Surrogate-model predictions

ML-r²SCAN+rVV10 gives tetragonal BaMoO4(112)/kesterite Cu2ZnSnS4(001) a work of separation of 0.74 J/m².
ML-r²SCAN+rVV10 gives rhombohedral KErS2(10-14)/orthorhombic CsPbBr3(010) a work of separation of 0.63 J/m².